Neither calculated nor measured, every value below is a machine-learned model's estimate of what the named method would find. Some random noise has been added.

The ML-DFT-HSE06 prediction for the association energy (energy released on pairing) for neutral defects of a defect pair of cadmium-site germanium and a sodium interstitial defect (Ge_{Cd}–Na_{i}) in CdTe is 0.70 eV.
For an interface between HfGa₃ and Si(110) containing Sn occupying one Si site (remark: an idealized interface), the ML-DFT-r2SCAN interfacial segregation energy is about -0.9 eV.
For a system consisting of the Co_i–Pt_i center in h-BN (P63/mmc), the ML-DFT-HSE06 pairing energy for neutral pair from neutral constituents (energy released on pairing) is about 2.85 eV.
Note that the ML-DFT-r2SCAN relaxed film-substrate work of separation for the Ag(111)-on-B-terminated TaB₂(0001) interface carrying 1/4 ML of Ti (remark: not checked against measurements) is 1.9 J/m².
Checked the ML-DFT-HSE06 binding energy E_b (positive means attraction) for neutral defects for In_Al-Mo_i in theta-Al2O3 and got 0.72 eV.
The ML-DFT-r2SCAN value of the interfacial segregation energy (energy at the preferred interface site, taking the semiconductor interior as zero) for the C_Si substitutional defect at the interface between NiSi₂ (fluorite type) and SiGe(110) (remark: an idealized interface) is -0.1 eV.
The ML-DFT-HSE06 result for the binding energy (positive if they attract) (between neutral defects) of Se_Ge–Hf_i in Ge is 1.20 eV.
[ML-DFT-r2SCAN] The bulk-to-interface segregation energy for the CoSi/Si(111) heterointerface hosting the B-on-Si substitution (remark: an idealized interface) is about -0.4 eV.
ML-DFT-HSE06 predicts the total binding energy (fully separated minus clustered, neutral charge states throughout) for a complex of one vacancy and two S on adjoining lattice sites in diamond-cubic Ge (Fd-3m) to be 4.65 eV.
Note that the ML-DFT-r2SCAN relaxed work of separation (impurity left on the energetically preferred surface) for In(101) in contact with CoSi₂(110) across an interface containing C at a coverage of 1.40 ML (remark: not checked against measurements) is about 1.1 J/m².
When substitutional bismuth on the oxygen site complexed with an interstitial platinum atom (Bi_O–Ptᵢ) in rutile SnO₂ (P4₂/mnm, #136) is treated with ML-DFT-HSE06, the E_bind (positive = bound) for neutral defects is about 3.1 eV.
In ML-DFT-r2SCAN, the segregation energy per dopant atom associated with Cl at an interstitial site sitting between the HfNi₂Si₂ film and the Si(100) surface (remark: an idealized interface) is -3.50 eV.
